ML estimates (not simulated directly).

With ML-r2SCAN, we obtain for triclinic Ra6Sr2TaPt3 [P1] a bulk resistivity at room temperature of 88 μΩ·cm.
With ML-PBEsol, we obtain for tetragonal Sr2PdAu7 [P4mm] a bulk resistivity at room temperature of 16.0 μΩ·cm.
Calculations on Mg2Pd2Ag [P4/mbm] with ML-r2SCAN yield a bulk resistivity at room temperature of 6.0 μΩ·cm.
Calculations on tetragonal TiMn2Rh [P4/nmm] with ML-r2SCAN yield a bulk resistivity at room temperature of 36.9 μΩ·cm.
Calculations on hexagonal MgTaTi7N6 [P-6] with ML-r2SCAN yield a bulk resistivity at room temperature of 66 μΩ·cm.
With ML-r2SCAN, we obtain for Ti25Nb2I12O7 [Pm] a bulk resistivity at room temperature of 157 μΩ·cm.
With ML-r2SCAN, we obtain for rhombohedral Mo4As3Si [R3] a bulk resistivity at room temperature of 99 μΩ·cm.
With ML-r2SCAN, we obtain for tetragonal MnHf3N3 [P4/nmm] a bulk resistivity at room temperature of 32.5 μΩ·cm.
With ML-r2SCAN, we obtain for tetragonal HfCoAs2 [P4/nmm] a bulk resistivity at room temperature of 32.0 μΩ·cm.
With ML-PBEsol, we obtain for tetragonal Mn3P2 [I4/mmm] a bulk resistivity at room temperature of 60 μΩ·cm.
With ML-r2SCAN, we obtain for NdZn2Se [Cmcm] a bulk resistivity at room temperature of 46.3 μΩ·cm.
Calculations on trigonal AgIn7Al4 [P-3m1] with ML-r2SCAN yield a bulk resistivity at room temperature of 12.3 μΩ·cm.